Learned estimates of DFT results for known or invented materials (not first-principles results):

[ML-r2SCAN] crystalline CaV deposited on HfO₂, with 4.5 O/nm² at the interface (remark: a learned potential made the glass): work of separation with slabs frozen at the interface geometry = 3.15 J/m²
[ML-r2SCAN] trigonal MgAs₄Te₇ in #164: G = 18.2 GPa